Machine-learning estimates for known or invented materials (not simulated directly)

Calculations on dilute-limit Sn incorporation in cubic Co (space group Im-3m) with ML-DFT-r2SCAN yield an enthalpy of dissolution of the solute from its elemental form of 0.7 eV.

Calculations on Rh(111) on CaMoO4(112) (scheelite structure) with ML-r2SCAN+rVV10 (remark: this method failed a lab check) yield an ideal work of separation of 0.9 J/m2.

With ML-DFT-r2SCAN, we obtain for the (100) surface of orthorhombic Nb4Sn2C (space group Pbam) an adsorption energy E_ads of H at the r2SCAN level of -1.0 eV.

Calculations on tetragonal Sr2YS3 (space group I4mm) with ML-DFT-r2SCAN yield a bulk modulus K of 64 GPa.

With ML-r2SCAN+rVV10 with HSE06 band edges, we obtain for thorium monophosphide (100) on top of Sr2PdO3(001) (remark: this method failed a lab check) a barrier height ΦBn of 0.4 eV.

Calculations on a pair of Zr_S and S_Zr antisite defects in tetragonal Zr21S8 (space group I4/m) (charge: 0) with ML-DFT-r2SCAN yield a formation energy of a pair of neighbouring anti-site defects of 2.7 eV.

With ML-DFT-r2SCAN, we obtain for La3Ga9Sn2Ir3Ru6 (space group I-4m2) an estimated VBM–CBM gap of 0.0 eV.

With ML-DFT-r2SCAN, we obtain for TiO(CO3) (space group Pnma) an αV/3 at 300 K of 10 ×10⁻⁶ K⁻¹.

With ML-r2SCAN+rVV10, we obtain for monoclinic RbTlSiOTe2 (space group C2/c) a mh* of 0.8 m_0.

Calculations on the strontium stannate/sodium antimonate heterojunction grown on LaAlO3(001) with an ML model of a dielectric-dependent hybrid + spin-orbit coupling (remark: this method failed a lab check) yield a conduction-band offset (NaSbO3 minus SrSnO3) of -1.3 eV.

Calculations on the β-AlGaO3/β-Al0.25In0.5Ga1.25O3 heterojunction grown on β-Al0.25In0.25Ga1.5O3(001) with an ML model of a dielectric-dependent hybrid + spin-orbit coupling (remark: this method failed a lab check) yield a valence-band offset (β-AlGaO3 minus β-Al0.25In0.5Ga1.25O3) of -0.2 eV.

With ML-DFT-r2SCAN, we obtain for the (10-11) surface of hexagonal Sc2WMn3 (space group P6_3/mmc) a γ_surf of 2.0 J/m2.

Calculations on monolayer SnS2 on TaS2 with ML-r2SCAN+rVV10 yield an unrelaxed work of separation W_sep of 0.2 J/m2.

With ML-QSGW, we obtain for Na2ZnGeSe4 (space group P4) an estimated VBM–CBM gap of 3.6 eV.

Calculations on a nickel monoaluminide (110)/bixbyite-type indium oxide (110) stack with ML-r2SCAN+rVV10 with HSE06 band edges yield a barrier height ΦBn of -0.3 eV.

Calculations on Na3Y2TiRuO9 (space group P21/c) with ML-DFT-r2SCAN yield a shear modulus of 73 GPa.

With ML-r2SCAN+rVV10, we obtain for Fm-3m YSb(100) on C2/m SrBi2O4(100) (remark: this method failed a lab check) an ideal work of separation of 0.5 J/m2.

With ML-DFT-r2SCAN, we obtain for the (0001) surface of trigonal Au2Al7 (space group P-31m) a work function φ of 4.2 eV.

Calculations on hexagonal HoTa3O6 (space group P6_322) with ML-DFT-r2SCAN yield a bulk modulus K of 189 GPa.

With ML-DFT-HSE06, we obtain for tetragonal LiBrF4 (space group I-4) an estimated VBM–CBM gap of 5.1 eV.

With ML-r2SCAN+rVV10, we obtain for trigonal Ge2HfTe6 (space group P-31m) a shear modulus of 15 GPa.

With ML-DFT-r2SCAN, we obtain for monoclinic Mg4Zn2B6O15 (space group Cc) a total (electronic + ionic) dielectric constant of 7.

With ML-r2SCAN+rVV10 with HSE06 band edges, we obtain for N on Se's site in Zn5SiSe6S (space group Pnn2) (remark: further charges may be stable) a (0/−) thermodynamic transition level above the valence band edge of 0.2 eV.

With ML-DFT-r2SCAN, we obtain for tetragonal Nb4Ge3 (space group I4/mcm) a bare plasma frequency ωpl of 3.1 eV.

With ML-r2SCAN+D3, we obtain for non-crystalline Ge0.09As0.21Te0.28Se0.42 (remark: a learned potential made the glass) an estimated electronic gap not counting tail states of 1.4 eV.

With ML-r2SCAN+rVV10 with HSE06 band edges, we obtain for P4/nmm BiOI(001) on P3221 SiO2(10-10) a valence-band offset (BiOI minus SiO2) of 2.0 eV.

Calculations on non-crystalline Ge0.16Se0.33S0.51 with ML-r2SCAN+D3 (remark: a learned potential made the glass) yield a formation energy per atom of -0.1 eV atom⁻¹.

Calculations on Ge/Si0.34375Ge0.625Sn0.03125 on GaAs(001) with ML-HSE06 + spin-orbit coupling (remark: this method failed a lab check) yield a valence-band offset (Ge minus Si0.34375Ge0.625Sn0.03125) of 0.2 eV.

Calculations on the Sr0.5Pb0.5Zr0.75Ti0.25O3/PbTi0.5Sn0.5O3 heterojunction grown on KNbO3(001) with an ML model of a dielectric-dependent hybrid + spin-orbit coupling (remark: this method failed a lab check) yield a valence-band offset (Sr0.5Pb0.5Zr0.75Ti0.25O3 minus PbSn0.5Ti0.5O3) of 0.1 eV.

Calculations on hexagonal Ca2SeS (space group P-6m2) with ML-DFT-r2SCAN yield a lattice contribution to the thermal conductivity at 300 K (directional average, single isotope per element, r2SCAN + BTE) of 9 W/m-K.

Calculations on a MgLu gate on a-HfSiO4 with ML-DFT-r2SCAN (remark: a learned potential made the glass; this method failed a lab check) yield an eWF of 3.7 eV.

Calculations on a neutral Ti vacancy in orthorhombic Sc8Ti8SiGe3B4 (space group Pmm2) (Ti-rich) with ML-DFT-r2SCAN yield a defect formation enthalpy ΔHf of 1.9 eV.